Surrogate-model predictions

Formula & Space group & Case & Method & Result \\
\hline
hafnon, HfSiO4 & - & P occupying one Si site as a nearest neighbour of substitutional Mg on the Si site & surrogate HSE06 & binding energy (positive if they attract) (between neutral defects) 5.77 eV \\
wurtzite ZnO & P63mc & extra Ni atom between lattice sites immediately neighbouring an interstitial Mn atom & ML-predicted HSE06 & Fermi-level-dependent binding energy at the valence band's top -2.2 eV \\
3C-SiC & - & single O interstitial adjacent to the B_Si substitutional defect & ML-HSE06 & complex binding energy with E_F at mid-gap 0.8 eV \\
α-quartz SiO2 & - & Nb_Si-V_O complex & surrogate HSE06 & binding energy (positive if they attract) (Nb_Si(-1) + v_O(0) → Nb_Si–v_O(-1)) 1.14 eV \\
hexagonal La2O3 & - & C occupying one La site and Zn occupying one La site on neighbouring sites & surrogate HSE06 & binding energy (positive if they attract) (Fermi level at mid-gap) 0.78 eV \\
monoclinic ZrO2 & P21/c & substitutional Se on the O site with substitutional Ge on the Zr site as its nearest neighbour & ML-predicted HSE06 & binding energy (positive if they attract) (Ge_Zr(0) + Se_O(+2) → Ge_Zr–Se_O(+2)) 1.31 eV \\
wurtzite AlN & P63mc & nearest-neighbour configuration of the Si_Al substitutional defect and a single As atom replacing N & ML-estimated HSE06 & binding energy (positive if they attract) (As_N(+2) + Si_Al(+1) → As_N–Si_Al(+3)) -0.85 eV \\
diamond cubic Si & Fd-3m & H_i interstitial beside an extra, interstitial fluorine atom & ML-HSE06 & binding energy at E_F = the valence band's top -0.03 eV \\